# A fitted model's guesses for real and hypothetical materials (not simulated directly)

compound & theory & remark & result \\
\hline
AlP/Al0.6875Ga0.3125As0.25Sb0.75 heterojunction, (001) orientation, at the in-plane lattice constant of Al0.5625Ga0.4375P & ML-HSE06+SOC & this method failed a lab check & conduction-band edge of Al0.6875Ga0.3125As0.25Sb0.75 above that of AlP 0.01 eV \\
In0.1875Al0.4375Ga0.375N/AlxGa1−xN (x = 0.1875) heterojunction, (0001) orientation, at the in-plane lattice constant of In0.0625Ga0.9375N & ML-HSE06+SOC & this method failed a lab check & conduction-band edge of Al0.1875Ga0.8125N above that of In0.1875Al0.4375Ga0.375N 0.22 eV \\
InxGa1−xAs (x = 0.4375)/InxAl1−xP (x = 0.375) heterojunction, (001) orientation, at the in-plane lattice constant of In0.5625Al0.4375P & ML-HSE06+SOC & this method failed a lab check & conduction-band edge of In0.375Al0.625P above that of In0.4375Ga0.5625As 0.41 eV \\
InxGa1−xAs (x = 0.125)/Hg0.125Zn0.875S0.125Se0.875 heterojunction, (001) orientation, at the in-plane lattice constant of Si0.75Ge0.25 & ML-HSE06+SOC & this method failed a lab check & conduction-band edge of Hg0.125Zn0.875S0.125Se0.875 above that of In0.125Ga0.875As -0.05 eV \\
In0.9375Al0.0625As0.875Sb0.125/InP heterojunction, (001) orientation, at the in-plane lattice constant of GaAs & ML-HSE06+SOC & this method failed a lab check & conduction-band edge of InP above that of In0.9375Al0.0625As0.875Sb0.125 0.37 eV \\
InxGa1−xP (x = 0.75)/InxGa1−xP (x = 0.9375) heterojunction, (001) orientation, at the in-plane lattice constant of GaAs0.5625Sb0.4375 & ML-HSE06+SOC & this method failed a lab check & conduction-band edge of In0.9375Ga0.0625P above that of In0.75Ga0.25P -0.07 eV \\
Si0.46875Ge0.53125/Si0.3125Ge0.6875 on Si0.5Ge0.5(001) & ML-HSE06+SOC & this method failed a lab check & conduction-band edge of Si0.3125Ge0.6875 above that of Si0.46875Ge0.53125 0.10 eV \\
ZnxCd1−xSe (x = 0.5625)/GaAs1−xSbx (x = 0.25) heterojunction, (001) orientation, at the in-plane lattice constant of InP & ML-HSE06+SOC & this method failed a lab check & conduction-band edge of GaAs0.75Sb0.25 above that of Zn0.5625Cd0.4375Se 0.01 eV \\
Si1−xGex (x = 0.59375)/Si1−xGex (x = 0.5) heterojunction, (110) orientation, at the in-plane lattice constant of Si & ML-HSE06+SOC & this method failed a lab check & conduction-band edge of Si0.5Ge0.5 above that of Si0.40625Ge0.59375 -0.01 eV \\
ZnS1−xTex (x = 0.375)/MgS heterojunction, (110) orientation, at the in-plane lattice constant of GaAs & ML-HSE06+SOC & this method failed a lab check & conduction-band edge of MgS above that of ZnS0.625Te0.375 0.51 eV \\
Cd0.1875Mg0.8125S0.6875Te0.3125/In0.75Al0.25As0.375P0.625 heterojunction, (001) orientation, at the in-plane lattice constant of GaSb & ML-HSE06+SOC & this method failed a lab check & conduction-band edge of In0.75Al0.25As0.375P0.625 above that of Cd0.1875Mg0.8125S0.6875Te0.3125 -0.61 eV \\
In0.4375Ga0.5625As0.625P0.375/AlAs1−xPx (x = 0.8125) heterojunction, (001) orientation, at the in-plane lattice constant of Si & ML-HSE06+SOC & this method failed a lab check & conduction-band edge of AlAs0.1875P0.8125 above that of In0.4375Ga0.5625As0.625P0.375 -0.18 eV \\